Surrogate-model predictions

ML-r2SCAN+rVV10 predicts that cubic V3Sn(100) deposited on tetragonal Ta5Si3(211) has a work of separation of 4.3 J/m^2. ML-r2SCAN+rVV10 predicts that I4/mcm TiSb2(101) on Fm-3m Ir(111) has a work of separation of 3.3 J/m^2. ML-r2SCAN+rVV10 predicts that cubic NdB6(111) deposited on cubic Fe3O4(111) has a work of separation of 2.5 J/m^2. ML-r2SCAN+rVV10 gives α-Al(111) deposited on trigonal GaPO4(0001) (remark: this method failed a lab check: work of separation) a work of separation of 2.2 J/m^2. ML-r2SCAN+rVV10 predicts that rocksaline MgMoN2(10-10) deposited on orthorhombic BaI2(001) has a work of separation of 0.6 J/m^2. ML-r2SCAN+rVV10 predicts that Pd(111)/MgF2(100) (remark: this method failed a lab check: a work of adhesion's change between two substrates) has a work of separation of 0.5 J/m^2. ML-r2SCAN+rVV10 predicts that cubic BN(110) deposited on rhombohedral CdCN2(01-12) has a work of separation of 1.6 J/m^2. ML-r2SCAN+rVV10 gives B2 YAg(110) deposited on hcp Lu(0001) a work of separation of 2.3 J/m^2. ML-r2SCAN+rVV10 gives hexagonal TiB2(10-12) deposited on CsCl-type YbIn(111) a work of separation of 2.7 J/m^2. ML-r2SCAN+rVV10 gives hexagonal InGaO3(0001) deposited on trigonal La2O3(01-11) a work of separation of 1.2 J/m^2. ML-r2SCAN+rVV10 gives rhombohedral Ti5Al2C3(0001) deposited on D03 LaMg3(111) a work of separation of 2.4 J/m^2. ML-r2SCAN+rVV10 predicts that rhombohedral PdCoO2(0001) deposited on tetragonal MoO2(100) has a work of separation of 2.5 J/m^2. ML-r2SCAN+rVV10 gives CsCl-type PrHg(110) deposited on thortveitite-type Lu2Si2O7(110) (remark: this method failed a lab check: work of separation) a work of separation of 1 J/m^2. ML-r2SCAN+rVV10 gives Pm-3n V3Ge(111) on P6/mmm BaAg5(0001) a work of separation of 2.5 J/m^2. ML-r2SCAN+rVV10 gives cubic BaSe(100) deposited on tetragonal Ba3In2O6(001) a work of separation of 0.6 J/m^2. ML-r2SCAN+rVV10 predicts that Zr(0001) on Sn-ended Zr2SnC(0001) (211 MAX structure) (remark: this method has passed no lab check, and failed one on pairs that react) has a work of separation of 3.5 J/m^2. ML-r2SCAN+rVV10 predicts that I4/mmm SrGa4(112) on Pa-3 PtAs2(100) (remark: this method failed a lab check: work of separation) has a work of separation of 1.7 J/m^2. ML-r2SCAN+rVV10 gives P-62m Pd2Ge(11-21) on Fm-3m NaI(110) (remark: this method failed a lab check: work of separation) a work of separation of 0.6 J/m^2. ML-r2SCAN+rVV10 predicts that Fd-3m Bi2Ru2O7(110) on Pm-3m TmTl(110) has a work of separation of 3.7 J/m^2. ML-r2SCAN+rVV10 predicts that L12 VIr3(111) deposited on hexagonal Pd2Si(11-21) has a work of separation of 4.2 J/m^2. ML-r2SCAN+rVV10 predicts that hexagonal SrPd5(10-10) deposited on cubic TiC(100) has a work of separation of 2.5 J/m^2. ML-r2SCAN+rVV10 gives cubic LaMg2(111) deposited on cubic MgPd(100) a work of separation of 3.1 J/m^2. ML-r2SCAN+rVV10 gives cubic TiNiSn(100) deposited on cubic SrTiO3(100) a work of separation of 1.7 J/m^2. ML-r2SCAN+rVV10 gives tetragonal TiAl(001) deposited on cubic SrPd2(110) a work of separation of 3.5 J/m^2. ML-r2SCAN+rVV10 predicts that CsCl-type YbIn(111) deposited on trigonal BeF2(10-11) (remark: this method failed a lab check: work of separation) has a work of separation of 1 J/m^2. ML-r2SCAN+rVV10 predicts that B2 VTc(110) deposited on rhombohedral KSmS2(10-14) (remark: this method failed a lab check: work of separation) has a work of separation of 1.6 J/m^2. ML-r2SCAN+rVV10 gives orthorhombic Mo2C(010) deposited on orthorhombic Pd3Te2(010) a work of separation of 3 J/m^2. ML-r2SCAN+rVV10 gives Fd-3m ZrW2(111) on Fm-3m Li2Te(111) (remark: this method failed a lab check: work of separation) a work of separation of 1.4 J/m^2. ML-r2SCAN+rVV10 predicts that Nb(110) on CoSi(110) (FeSi structure) (remark: this method has passed no lab check, and failed one on pairs that react) has a work of separation of 3.9 J/m^2. ML-r2SCAN+rVV10 predicts that rhombohedral RbLaO2(0001) deposited on trigonal Er2O2Se(0001) has a work of separation of 0.3 J/m^2. ML-r2SCAN+rVV10 predicts that antiperovskite Ti3InN(110) deposited on hexagonal SrCuAs(10-12) (remark: this method failed a lab check: work of separation) has a work of separation of 2.4 J/m^2. ML-r2SCAN+rVV10 gives C2/c Pd5B2(100) on Fm-3m KH(110) (remark: this method failed a lab check: work of separation) a work of separation of 1.4 J/m^2.